Estimates for ideal, clean interfaces

surrogate r2SCAN+rVV10 predicts that Fm-3m Rh(110) on Pmn21 Ag3AsS4(010) (remark: this method failed a lab check: work of separation) has a work of separation W$_{sep}$ of 2.5 J m⁻².
surrogate r2SCAN+rVV10 predicts that a titanium carbide (100)/bismuth oxyfluoride (001) junction (remark: this method failed a lab check: work of separation) has a work of separation W$_{sep}$ of 0.7 J m⁻².
surrogate r2SCAN+rVV10 gives Pm-3m FeCo(110) on I4/mmm WSi2(110) a work of separation W$_{sep}$ of 4.5 J m⁻².
surrogate r2SCAN+rVV10 gives a Nb$_{3}$B$_{2}$ (110)/trinickel phosphide (101) junction a work of separation W$_{sep}$ of 4.5 J m⁻².
surrogate r2SCAN+rVV10 gives a MnPd (110)/zirconium monogermanide (001) junction a work of separation W$_{sep}$ of 2.9 J m⁻².
surrogate r2SCAN+rVV10 gives a TaRu (101)/indium (001) junction a work of separation W$_{sep}$ of 2.4 J m⁻².
surrogate r2SCAN+rVV10 predicts that a sodium iodide (100)/potassium peroxide (110) junction has a work of separation W$_{sep}$ of 0.3 J m⁻².
surrogate r2SCAN+rVV10 gives a silicon (111)/scandium chloride (0001) junction a work of separation W$_{sep}$ of 0.2 J m⁻².
surrogate r2SCAN+rVV10 gives a Ru$_{5}$Si$_{3}$ (010)/calcium molybdate (101) junction (remark: this method failed a lab check: work of separation) a work of separation W$_{sep}$ of 1 J m⁻².
surrogate r2SCAN+rVV10 gives a FeCo (110)/orthorhombic strontium zirconate (010) junction (remark: this method failed a lab check: work of separation) a work of separation W$_{sep}$ of 1.5 J m⁻².
surrogate r2SCAN+rVV10 predicts that a Sr$_{3}$BiN (110)/potassium tetrafluoroaluminate (001) junction has a work of separation W$_{sep}$ of 0.5 J m⁻².
surrogate r2SCAN+rVV10 predicts that a Pt$_{2}$Ge$_{3}$ (100)/rhodium(III) sulfide (010) junction (remark: this method failed a lab check: work of separation) has a work of separation W$_{sep}$ of 2.2 J m⁻².
surrogate r2SCAN+rVV10 gives a copper zinc germanium sulfide (110)/Y$_{3}$TaO$_{7}$ (100) junction a work of separation W$_{sep}$ of 0.8 J m⁻².
surrogate r2SCAN+rVV10 gives a barium fluoride (110)/barium zirconate (100) junction a work of separation W$_{sep}$ of 1.3 J m⁻².
surrogate r2SCAN+rVV10 gives CuAu(101) on ZrO2(100) (polar orthorhombic hafnia structure) (remark: this method failed a lab check: a work of adhesion's change between two substrates) a work of separation W$_{sep}$ of 0.9 J m⁻².
surrogate r2SCAN+rVV10 gives a scandium monogermanide (010)/Pd$_{20}$Te$_{7}$ (01$\bar{1}$2) junction a work of separation W$_{sep}$ of 2.6 J m⁻².